Formula; Space group; System; Theory; Remark; Result
gadolinium oxyhydroxide; P2₁/m, No. 11; -; ML-r2SCAN and HSE06; -; electronic permittivity 3.5
Pr₂Zr₂O₇/Si stack; -; -; ML-r2SCAN with hybrid band edges; "a learned potential made the glass; this method failed a lab check; 4f levels left out"; electron barrier 1.6 eV
Cu₂Pd₆B; Fm-3m, No. 225; -; ML-r²SCAN; -; shear modulus 43 GPa
TlAsI₄; C2/c, No. 15; -; ML-r2SCAN+rVV10; -; mean electron mass 0.7 m_e
W₃La₃LiSiO₁₆; P-4, No. 81; -; ML-r²SCAN; without LO-TO splitting; top optical phonon 974 cm-1
C15H15NO8; P-1; C vacancy; ML-DD-RSH-CAM; further charges may be stable; transition level above valence band (0/-1) 4.0 eV
AgBF₆; P-1, No. 2; -; ML-r²SCAN; -; shear modulus 10 GPa
gadolinium molybdate; P2₁/c, No. 14; interstitial lithium; an ML model of the study of a defect (r2SCAN, against HSE06's band edges, with one trapped carrier's self-interaction removed); further charges may be stable; defect's formation energy in mid-gap, under the growth that favours it -0.5 eV
AuCoNi; P4/mmm, No. 123; (110) surface; ML-r²SCAN; -; work function 4.9 eV
TiMn₃Ca₃SrO₁₂; Amm2, No. 38; -; ML-r2SCAN+U; -; hole mass 1.7 m_e
TaB/Si(111) contact, with P segregated at the interface; -; -; ML-r²SCAN; -; interface energy 1.6 J/m²
TlNd₃Se₆; P2₁2₁2, No. 18; -; ML-HSE; 4f levels left out; estimated band gap 0.8 eV
Bi7GaV24O72; C2; -; ML-HSE; -; estimated band gap 3.7 eV
Ag(001) on SrF2(110) (fluorite structure); -; -; ML-r2SCAN+rVV10; this method failed a lab check; work of separation 0.4 J/m²
CaYPd8B2; P6/mmm; -; ML-r²SCAN; -; estimated band gap 0.0 eV
non-crystalline silicon lanthanum oxynitride (La/(Si+La) = 0.1, N/(N+O) = 0.19); -; -; an ML model of a learned potential; -; density 2.9 g/cm³
face-centered cubic Pd(100)/cubic Ge(100) stack; -; -; ML-r2SCAN+rVV10; this method failed a lab check; work of separation 3.7 J/m²
MgS/Al₀.₁₂₅Ga₀.₈₇₅As₀.₈₁₂₅P₀.₁₈₇₅ heterojunction on AlAs₀.₇₅Sb₀.₂₅(001); -; -; ML-HSE06 with spin–orbit coupling; this method failed a lab check; hole barrier from the first layer into the second -2.3 eV
VSr₂O₄F; Pc, No. 7; -; ML-HSE; -; estimated band gap 5.3 eV
La₀.₅Bi₀.₅Ga₀.₂₅Sc₀.₇₅O₃/Pb₀.₅Sr₀.₅TiO₃ heterojunction on LaInO₃(001); -; -; an ML model of a dielectric-dependent hybrid with spin–orbit coupling; this method failed a lab check; electron barrier from the first layer into the second -1.0 eV
Sr₀.₅Ba₀.₅ZrO₃/KSbO₃ heterojunction on SrTiO₃(001); -; -; an ML model of a dielectric-dependent hybrid with spin–orbit coupling; this method failed a lab check; electron barrier from the first layer into the second -4.0 eV
GaSb₀.₅As₀.₅/In₀.₅Al₀.₅As₀.₆₂₅Sb₀.₃₇₅ heterojunction on AlAs₀.₅₅Sb₀.₄₅(001); -; -; ML-HSE06 with spin–orbit coupling; this method failed a lab check; hole barrier from the first layer into the second 0.1 eV
NbCrN/AlSb(110) contact; -; -; ML-r²SCAN; -; interface energy 0.4 J/m²
Zn3TeO6; R-3; Sb on Te's site; ML-HSE; further charges may be stable; transition level above valence band (0/-1) 0.4 eV
Sn₃In₂Mg; P-3m1, No. 164; neutral magnesium-site vacancy, Mg-rich; ML-r²SCAN; -; defect formation energy 0.6 eV
orthorhombic perovskite GaHoO₃; -; (121) surface; ML-r2SCAN+rVV10; -; surface energy 1.7 J/m2
LiScO2; I41/a; -; ML-r2SCAN+rVV10; -; shear modulus 70 GPa
ScSbO3; P21/c; -; ML-r²SCAN; -; mean lattice thermal conductivity with one isotope of each element at 300 K by the Boltzmann equation in r2SCAN 4 W/(m K)
HfScMo₃HC₄; P-3m1, No. 164; -; ML-r²SCAN; -; bulk modulus 258 GPa
TlSb₂O₆; P-31m, No. 162; -; ML-LDA; -; energy of formation -1.4 eV/atom
monolayer InSe on TiN(100); -; -; ML-r2SCAN+rVV10 with HSE06 band edges; this method failed a lab check; electron barrier -0.1 eV
calcium orthogermanate; Cmce, No. 64; (001) surface; ML-r²SCAN; -; ionization energy 5.8 eV